Q: What does ML-r2SCAN meta-GGA give for a (110)-oriented surface of cubic LaGaO3 (from the bulk band edges)?
A: The ionization potential is 6.63 eV.

Task: estimate the ML-r2SCAN meta-GGA result for CaRu2CP in Cmcm.
Answer: bulk modulus 174 GPa

Q: What does an ML model of the study of adsorption in HSE06 (starting from r2SCAN's structures) give for a (221)-oriented surface of Cr3Al2B2 in Cmmm?
A: The adsorption energy of O by HSE06 is -1.58 eV.

Task: estimate the ML-r2SCAN meta-GGA result for RePt on amorphous ZrO2 (remark: a learned potential made the glass).
Answer: unrelaxed work of separation 2.05 J/m²

Q: What does ML-r2SCAN meta-GGA give for ReCoSi4 in Cmce?
A: The predicted band gap is 0.10 eV.

Q: What does ML-r2SCAN meta-GGA give for LaMn3Ca in R-3m?
A: The energy of formation is 0.07 eV per atom.

Task: estimate the ML-r2SCAN meta-GGA result for a film of Ga on O-terminated diamond(001).
Answer: interface energy -2.71 J/m²

Task: estimate the ML-r2SCAN+rVV10 result for the interchange of one Er atom and one C atom in Er2Si4CN6 in P21/c (charge: 0).
Answer: energy to exchange two nearby atoms 8.12 eV

Task: estimate the ML-r2SCAN with HSE06 band edges result for a film of TiB2 on β-Ga2O3(001) (remark: this method failed a lab check).
Answer: electron barrier 0.13 eV

Q: What does ML-r2SCAN, quasi-harmonic to first order give for TaCu2 in C2/m?
A: The mean linear thermal expansion at 300 K by r2SCAN is 9.9 10⁻⁶/K.

Q: What does ML-r2SCAN meta-GGA give for Y3Mg3Ir2Al in P-62m?
A: The predicted band gap is 0.00 eV.

Q: What does ML-r2SCAN+rVV10 give for Pd(001) on TiB(210) (FeB structure) (remark: this method failed a lab check)?
A: The work of separation is 4.76 J/m².